Within ML-r2SCAN, orthorhombic strontium zinc oxide (SrZnO2) [Cmcm, #63] is found to have a high-frequency relative permittivity of 3.81.
K2Zn21Se22 [Pm] was studied in ML-HSE06, on the structure from r²SCAN+rVV10, where its ε∞ (HSE06) equals 5.91.
Within ML-r2SCAN, CaFeP2O7 [P21/c] is found to have a high-frequency relative permittivity of 2.98.
Within ML-HSE06, monoclinic TaFeF7 [P2_1, #4] is found to have a high-frequency relative permittivity of 2.23.
orthorhombic ZnBiRbTe3 [Cmcm, #63] was studied in ML-HSE06, where its high-frequency relative permittivity equals 9.9.
Within ML-HSE06, monoclinic VCsI3 [C2/m, #12] is found to have a high-frequency relative permittivity of 3.62.
monoclinic ZrCo3O5 [Pc, #7] was studied in ML-r²SCAN+U and HSE06, where its high-frequency relative permittivity equals 4.71.
Within ML-HSE06, Li4Ni5O12 [I-4m2] is found to have a high-frequency relative permittivity of 6.58.
MgZnSe2 [I-42d] was studied in ML-HSE06, where its high-frequency relative permittivity equals 5.04.
Within ML-r2SCAN, triclinic Sn2MgBaSe6 [P-1, #2] is found to have an electronic dielectric permittivity εel (r2SCAN meta-GGA) of 6.46.
Ca3Mg6Be6HgTe16 [I-42m] was studied in ML-r2SCAN, where its electronic dielectric permittivity εel (r2SCAN meta-GGA) equals 6.01.
Within ML-HSE06, triclinic ZnMoO4·H2O [P-1, #2] is found to have a high-frequency relative permittivity of 3.12.
triclinic WTe7O24 [P-1, #2] was studied in ML-r2SCAN, where its electronic dielectric permittivity εel (r2SCAN meta-GGA) equals 4.74.
Within ML-r²SCAN and r²SCAN+rVV10, tetragonal Ca4GeSe3S2 [I4, #79] is found to have a high-frequency relative permittivity of 6.37.
orthorhombic ZnScCsTe3 [Cmcm, #63] was studied in ML-HSE06, where its high-frequency relative permittivity equals 6.56.
Within ML-HSE06, triclinic Bi8Mg3CaO16 [P1, #1] is found to have a high-frequency relative permittivity of 4.79.
orthorhombic NpCeS3 [Pnma, #62] was studied in ML-r2SCAN, where its high-frequency relative permittivity equals 8.5.
Within ML-HSE06, tetragonal Fe13Nb4Ti5O38 [I4/m, #87] is found to have a high-frequency relative permittivity of 6.16.
triclinic In2TiGeN4 [P-1, #2] was studied in ML-r²SCANh, where its high-frequency relative permittivity equals 7.75.
Within ML-r2SCAN, orthorhombic LuSO3Cl [Pnma, #62] is found to have an electronic dielectric permittivity εel (r2SCAN meta-GGA) of 2.98.
Within ML-r2SCAN, cubic Ti8ZnPb7O24 [Pm-3m, #221] is found to have an electronic dielectric permittivity εel (r2SCAN meta-GGA) of 7.28.
Within ML-r2SCAN, triclinic rubidium iodate (RbIO3) [P1, #1] is found to have an electronic dielectric permittivity εel (r2SCAN meta-GGA) of 3.04.
trigonal FeGeSbO6 [P-31c, #163] was studied in ML-HSE06, where its high-frequency relative permittivity equals 4.51.
monoclinic SrBaB2O5 [P2_1/c, #14] was studied in ML-HSE06, where its high-frequency relative permittivity equals 2.79.
monoclinic indium tellurate (In2TeO6) [P2, #3] was studied in ML-HSE06, on the structure from r²SCANh, where its ε∞ (HSE06) equals 3.84.
ZrPbO4 [I41/a] was studied in ML-r2SCAN, where its electronic dielectric permittivity εel (r2SCAN meta-GGA) equals 6.00.
orthorhombic Na4P2O7 [P2_12_12_1, #19] was studied in ML-HSE06, where its high-frequency relative permittivity equals 2.17.
monoclinic InSO5H [C2/c, #15] was studied in ML-r2SCAN, where its high-frequency relative permittivity equals 2.77.
Within ML-HSE06, orthorhombic MnCa2O3 [Immm, #71] is found to have a high-frequency relative permittivity of 3.74.
Within ML-HSE06, orthorhombic ThNd2S5 [Pnma, #62] is found to have a high-frequency relative permittivity of 6.86.
Within ML-r2SCAN, triclinic IrOsSiP7 [P1, #1] is found to have an electronic dielectric permittivity εel (r2SCAN meta-GGA) of 15.0.
orthorhombic GaScCaS4 [Imma, #74] was studied in ML-r2SCAN, where its electronic dielectric permittivity εel (r2SCAN meta-GGA) equals 6.26.